Machine-learning estimates (not first-principles results)

crystal; functional; remark; conduction band offset (Si0.8Zn0.2O1.8 relative to GaN) [eV]
amorphous Si0.8Zn0.2O1.8 on GaN; ML-r2SCAN with hybrid band edges; "a learned potential made the glass; this method failed a lab check"; 2.99